compound	symmetry	system	method	result
LaHf₂N₃	Immm	(011) facet	ML-RPBE	E_ad of N using RPBE -0.9 eV
LiRhZn	P6₃/mmc	(101̄2) facet	ML-RPBE	DFT-RPBE OH adsorption energy -0.7 eV
CaCr₂S₄	Pnma	(010) facet	ML-RPBE	E_ad of C using RPBE 3.9 eV
MgEu₂Ag₂	Cmmm	(010) facet	ML-RPBE	E_ad of N using RPBE -1.0 eV
U₃Cu₄Ge₄	Immm	(101) facet	ML-RPBE	E_ad of N using RPBE -1.3 eV
CePd₅Ga₂	I4/mmm	(101) facet	an ML model of the study of adsorption in HSE06+D4 (starting from r2SCAN's structures)	HSE06+D4 adsorption energy of nitrogen -0.4 eV
Pr₂NBr₃	I4̄2d	(101) facet	ML-RPBE	E_ad of H using RPBE 0.4 eV
ScNiRuGa	F4̄3m	(100) facet	an ML model of the study of adsorption in HSE06 (starting from r2SCAN's structures)	E_ad of H using HSE06 -0.9 eV
Ti₆W₅Rh	Immm	(001) facet	ML-RPBE	E_ad of H using RPBE -0.9 eV
La₃Pt₄CoAl₆	Immm	(011) facet	ML-RPBE	E_ad of N using RPBE -1.1 eV
Sc₂InN	P6₃/mmc	(101̄0) facet	ML-r2SCAN meta-GGA	F adsorption energy (r2SCAN) -2.6 eV
Ni₄Ga₃Si	P2₁	(103̄) facet	ML-BEEF-vdW, on RPBE's structures	ΔE_OH* (BEEF-vdW) -0.3 eV